Machine-learning estimates, not calculations

Within estimated r2SCAN+rVV10, monoclinic ScTaO$_{4}$(11-1)/monoclinic HgCdO$_{2}$(100) is found to have a separation work of 1.64 J m-2.

cubic BeSe(110)/zircon-type HfSiO$_{4}$(101) was studied in estimated r2SCAN+rVV10, where its separation work equals 1.03 J m-2.

orthorhombic AgCu$_{2}$PS$_{4}$(010)/δ-ZnCl$_{2}$(100) was studied in estimated r2SCAN+rVV10, where its separation work equals 0.61 J m-2.

P42/mnm Ti2N(111) on I41/amd CaCrO4(101) was studied in estimated r2SCAN+rVV10 (remark: this method failed a lab check: work of separation), where its separation work equals 3.49 J m-2.

Within estimated r2SCAN+rVV10, cementite-type Cr$_{3}$C(010)/trigonal Ti$_{6}$O(0001) is found to have a separation work of 5.89 J m-2.

Within estimated r2SCAN+rVV10, TiSi$_{2}$(001) (Fddd)/cuprite Cu$_{2}$O(110) (remark: this method failed a lab check: work of separation) is found to have a separation work of 2.56 J m-2.

C2/m CoGe(110) on P-3m1 Mg3Sb2(10-11) was studied in estimated r2SCAN+rVV10 (remark: this method failed a lab check: work of separation), where its separation work equals 1.61 J m-2.

Within estimated r2SCAN+rVV10, fcc Pt(110)/cubic CoSi$_{2}$(110) is found to have a separation work of 4.8 J m-2.

rhombohedral NaInSe$_{2}$(01-12)/tetragonal TeO$_{2}$(100) was studied in estimated r2SCAN+rVV10, where its separation work equals 0.36 J m-2.

Within estimated r2SCAN+rVV10, tetragonal Co$_{2}$B(110)/tetragonal TaTe$_{4}$(100) is found to have a separation work of 2.52 J m-2.

antifluorite Rh$_{2}$P(110)/cubic V$_{3}$Sb(110) was studied in estimated r2SCAN+rVV10, where its separation work equals 4.85 J m-2.

tetragonal Ta$_{2}$Si(101)/D022 NbGa$_{3}$(001) was studied in estimated r2SCAN+rVV10, where its separation work equals 3.51 J m-2.

body-centered tetragonal In(101)/cubic PrB$_{6}$(111) was studied in estimated r2SCAN+rVV10, where its separation work equals 1.04 J m-2.

P63/mmc Ti(10-11) on Pmmn RuB2(001) was studied in estimated r2SCAN+rVV10, where its separation work equals 5.62 J m-2.

Pnma CoB(001) on Pmmn Cu3Ge(001) was studied in estimated r2SCAN+rVV10, where its separation work equals 3.35 J m-2.

Within estimated r2SCAN+rVV10, cubic Fe(111)/cubic Rb$_{2}$TeCl$_{6}$(111) (remark: this method failed a lab check: work of separation) is found to have a separation work of 0.99 J m-2.

Within estimated r2SCAN+rVV10, CsCl-type TbZn(100)/columbite CaNb$_{2}$O$_{6}$(010) (remark: this method failed a lab check: work of separation) is found to have a separation work of 2.37 J m-2.

Al(111)/YVO$_{4}$(100) was studied in estimated r2SCAN+rVV10 (remark: this method failed a lab check: a work of adhesion's change between two substrates), where its ideal work of separation (W$_{sep}$) equals 0.86 J m-2.

Within estimated r2SCAN+rVV10, fcc Au(100)/pyrite-type PdAs$_{2}$(110) is found to have a separation work of 1.81 J m-2.

Within estimated r2SCAN+rVV10, α-Ga(001)/cubic CoSi$_{2}$(111) is found to have a separation work of 2.02 J m-2.

C49 ZrSi$_{2}$(021)/rhombohedral RbNdS$_{2}$(10-14) was studied in estimated r2SCAN+rVV10 (remark: this method failed a lab check: work of separation), where its separation work equals 0.58 J m-2.

Fm-3m Ag(110) on I-42m Cu2HgSiTe4(110) was studied in estimated r2SCAN+rVV10 (remark: this method failed a lab check: work of separation), where its separation work equals 1.24 J m-2.

Within estimated r2SCAN+rVV10, orthorhombic LiC(011)/X$_{1}$-La$_{2}$SiO$_{5}$(100) is found to have a separation work of 0.89 J m-2.

Within estimated r2SCAN+rVV10, cubic ErSb(100)/cubic PrB$_{6}$(111) is found to have a separation work of 1.07 J m-2.

monoclinic Pt$_{6}$Si$_{5}$(001)/orthorhombic Pd$_{7}$Se$_{4}$(110) was studied in estimated r2SCAN+rVV10, where its separation work equals 2.62 J m-2.

P21/m MoTe2(001) on C2/m MgV2O6(001) was studied in estimated r2SCAN+rVV10 (remark: this method failed a lab check: work of separation), where its separation work equals 0.25 J m-2.

Within estimated r2SCAN+rVV10, hexagonal MoC(10-10)/zircon-type HfSiO$_{4}$(110) (remark: this method failed a lab check: work of separation) is found to have a separation work of 0.86 J m-2.

Within estimated r2SCAN+rVV10, NaTl-type LiGa(111)/hexagonal V$_{2}$AlC(0001) is found to have a separation work of 2.85 J m-2.

Within estimated r2SCAN+rVV10, P63/mmc AlTi4N3(0001) on I-42d CuGaS2(101) (remark: this method failed a lab check: work of separation) is found to have a separation work of 3.23 J m-2.

cubic CsBr(110)/orthorhombic PbZrO$_{3}$(100) was studied in estimated r2SCAN+rVV10, where its separation work equals 0.61 J m-2.

Within estimated r2SCAN+rVV10, hexagonal BaAg$_{5}$(10-10)/cubic ScSb(100) is found to have a separation work of 1.12 J m-2.

tetragonal TiSb$_{2}$(101)/rhombohedral RbTmO$_{2}$(10-11) was studied in estimated r2SCAN+rVV10 (remark: this method failed a lab check: work of separation), where its separation work equals 1.05 J m-2.